Neural-network predictions.

ML-r2SCAN+rVV10 run on CaMnY2 in P4/nmm, No. 129 finished: hyperbolic window width = 0.000 eV
ML-r2SCAN meta-GGA run on Ti3Pd3Ir2 in R32, No. 155 finished: hyperbolic window width = 0.000 eV
ML-r2SCAN meta-GGA run on AlCr2 in I4/mmm, No. 139 finished: hyperbolic window width = 0.001 eV
ML-r2SCAN meta-GGA run on Sc2In5Si2Ni2Ir in Pmmn, No. 59 finished: hyperbolic window width = 0.000 eV
ML-r2SCAN meta-GGA run on Ni3Pb2Li2 in P-1, No. 2 finished: hyperbolic window width = 0.000 eV
ML-r2SCAN meta-GGA run on Sr2Sc3 in Immm, No. 71 finished: hyperbolic window width = 0.000 eV
ML-r2SCAN meta-GGA run on AlV38Co28WAu7 in P4/mmm, No. 123 finished: hyperbolic window width = 0.000 eV
ML-r2SCAN meta-GGA run on RhPdSb in P4/nmm, No. 129 finished: hyperbolic window width = 0.000 eV
ML-r2SCAN meta-GGA run on Ta3V3Fe2 in Pmm2, No. 25 finished: hyperbolic window width = 0.000 eV
ML-r2SCAN meta-GGA run on YMg3PdAu in Amm2, No. 38 finished: hyperbolic window width = 0.000 eV
ML-r2SCAN meta-GGA run on ZrV5Ni4 in P4/mmm finished: hyperbolic window width = 0.000 eV
ML-r2SCAN meta-GGA run on LaZr3Si4As4Ir12 in I-42m, No. 121 finished: hyperbolic window width = 0.001 eV
ML-r2SCAN meta-GGA run on Y3Fe4Ge2Si4 in C2/m, No. 12 finished: hyperbolic window width = 0.000 eV
ML-r2SCAN meta-GGA run on InAl5 in Cmmm, No. 65 finished: hyperbolic window width = 0.000 eV
ML-r2SCAN meta-GGA run on MgMn12Al7S in Amm2, No. 38 finished: hyperbolic window width = 0.000 eV
ML-r2SCAN meta-GGA run on Li8Lu2In3Pt2O2 in P-3m1, No. 164 finished: hyperbolic window width = 0.022 eV
ML-r2SCAN meta-GGA run on ScPd3Ti2 in Cmmm, No. 65 finished: hyperbolic window width = 0.000 eV
ML-r2SCAN meta-GGA run on CaNi3As in Cmcm, No. 63 finished: hyperbolic window width = 0.000 eV
ML-r2SCAN meta-GGA run on Al3Cr4Pt9 in P2/m, No. 10 finished: hyperbolic window width = 0.000 eV
ML-r2SCAN meta-GGA run on Ba2AlCd3AgAu3 in R-3m, No. 166 finished: hyperbolic window width = 0.000 eV
ML-r2SCAN meta-GGA run on SrSn12 in I4/mmm finished: hyperbolic window width = 0.000 eV
ML-r2SCAN meta-GGA run on YZr4N6 in Cmcm, No. 63 finished: hyperbolic window width = 0.530 eV
ML-r2SCAN meta-GGA run on LaPd6Ni6 in Immm, No. 71 finished: hyperbolic window width = 0.000 eV
ML-r2SCAN meta-GGA run on Sc6Mn8CrAs2S8 in P6/mmm, No. 191 finished: hyperbolic window width = 0.000 eV
ML-r2SCAN meta-GGA run on Cr2CuGe in I4/mmm, No. 139 finished: hyperbolic window width = 0.000 eV
ML-r2SCAN meta-GGA run on CaZn8Al3 in R3m, No. 160 finished: hyperbolic window width = 0.000 eV
ML-r2SCAN meta-GGA run on Sr2ZrSn6 in Cccm, No. 66 finished: hyperbolic window width = 0.000 eV
ML-r2SCAN meta-GGA run on Sb2RhGa in P2_1/m, No. 11 finished: hyperbolic window width = 0.000 eV
ML-r2SCAN meta-GGA run on Y2TiHfSi2 in P-4m2, No. 115 finished: hyperbolic window width = 0.000 eV
ML-r2SCAN meta-GGA run on V3Cr3Mn2 in Pmmm finished: hyperbolic window width = 0.000 eV
ML-r2SCAN meta-GGA run on ScPd5Ag2 in I4/mmm, No. 139 finished: hyperbolic window width = 0.000 eV
ML-r2SCAN meta-GGA run on LaAlRhAs2 in I-4m2 finished: hyperbolic window width = 0.000 eV